Surrogate-model predictions

Q: What does estimated r2SCAN+rVV10 give for a Cu3NbS4(110)/NaMgF3(001) junction?
A: The work of separation is 0.7 J/m^2.

Task: estimate the estimated r2SCAN+rVV10 result for P63/mmc Sm(0001) on Im-3m Nb(111).
Answer: work of separation 3 J/m^2

Task: estimate the estimated r2SCAN+rVV10 result for Fm-3m PtIn2(111) on R32 Ni3S2(21-31).
Answer: work of separation 1.1 J/m^2

Q: What does estimated r2SCAN+rVV10 give for P6/mmm TiB2(10-11) on P-6m2 WN(10-10)?
A: The work of separation is 2.9 J/m^2.

Task: estimate the estimated r2SCAN+rVV10 result for a ThGe(100)/FePt(001) junction.
Answer: work of separation 3.5 J/m^2

Q: What does estimated r2SCAN+rVV10 give for a ZrGe2(010)/Cu(110) junction?
A: The work of separation is 2.8 J/m^2.

Q: What does estimated r2SCAN+rVV10 give for P21/m HfTe3(001) on P4/mcc TaTe4(100)?
A: The work of separation is 0.3 J/m^2.

Q: What does estimated r2SCAN+rVV10 give for an Y3Ge4(001)/Ca3WO6(10-1) junction (remark: this method failed a lab check: work of separation)?
A: The work of separation is 1.5 J/m^2.